Estimated by a model fitted to DFT

- CuAu-type InGaAs2, Zn_Ga-O_i complex, an ordered alloy: ML-predicted HSE06 binding energy for Zn_Ga(-1) + O_i(0) → Zn_Ga–O_i(-1) 0.01 eV
- zinc-blende GaAs, Sn_Ga substitutional defect and As on the Ga sublattice on neighbouring sites: ML-HSE06 complex binding energy, As_Ga(+2) + Sn_Ga(+1) → As_Ga–Sn_Ga(+3) -0.58 eV
- zinc-blende InP (F-43m), complex of Sn at a site normally held by In and N occupying one P site at nearest-neighbour separation: surrogate HSE06 association energy for N_P(0) + Sn_In(+1) + e⁻ → N_P–Sn_In(0) 0 eV
- monoclinic HfO2, F on the O sublattice and Re substituting for Hf side by side: surrogate HSE06 Fermi-level-dependent binding energy at the conduction band's bottom 0.76 eV
- rutile GeO2 (P42/mnm), Sc on Ge's site next to interstitial Mn: ML-HSE06 reaction energy gain for Sc_Ge(-1) + Mn_i(+3) → Sc_Ge–Mn_i(+2) 1.8 eV
- monoclinic ZrO2, As in place of one O atom next to Ca at a Zr site: surrogate HSE06 binding energy (positive if they attract) (Fermi level at the conduction band's bottom) -0.34 eV
- hexagonal La2O3, As on O's site next to Zr on La's site: estimated HSE06 energy gain upon As_O(-1) + Zr_La(+1) → As_O–Zr_La(0) 0.97 eV
- zinc-blende AlAs, As vacancy beside As at an Al site: ML-predicted HSE06 charge-neutral pair binding energy 1.87 eV
- beta-Si3N4 (P63/m), nearest-neighbour pair of an extra Cr atom between lattice sites and the Sc_Si substitutional defect: surrogate HSE06 defect-pair binding energy for Sc_Si(0) + Cr_i(+2) → Sc_Si–Cr_i(+2) 1.94 eV
- bixbyite In2O3 (Ia-3), S-on-O substitution in the first coordination shell of the O vacancy: ML-predicted HSE06 complex binding energy, S_O(+6) + v_O(+2) → S_O–v_O(+8) -2.74 eV
- GaInO4Zn (#10), defect pair of interstitial vanadium and a substitutional W impurity at the In site, ordered arrangement of the alloy atoms: ML-HSE06 hybrid DFT E_bind (positive = bound) for neutral pair from neutral constituents 0.9 eV
- 4H-SiC, Si on C's site next to interstitial Cl: ML-estimated HSE06 fixed-charge binding energy (q = +3) 1.05 eV